Surrogate-model predictions

{"formula": "baddeleyite-type HfO2", "case": "Ti_Hf-Cr_i complex", "xc": "ML-estimated HSE06", "remark": "shallow levels aren't counted", "+4/+3 charge-state transition energy above the VBM [eV]": 1.25}
{"formula": "wurtzite ZnO", "case": "complex of a silver atom occupying a zinc site and substitutional boron on the zinc sublattice", "xc": "estimated HSE06", "remark": "shallow levels aren't counted", "E(+1/0) − E_VBM [eV]": 0.84}
{"formula": "θ-Al2O3", "case": "substitutional Te on the O site immediately neighbouring a single O vacancy", "xc": "ML-predicted HSE06", "remark": "shallow levels aren't counted", "position of the +3/+2 level above the VBM [eV]": 0.61}
{"formula": "diamond cubic Si", "sg": "Fd-3m", "case": "Cl-on-Si substitution paired with substitutional Pt on the Si site at nearest-neighbour distance", "xc": "ML-predicted HSE06", "remark": "shallow levels aren't counted", "energy of the +2/+1 transition above the valence band top [eV]": 0.47}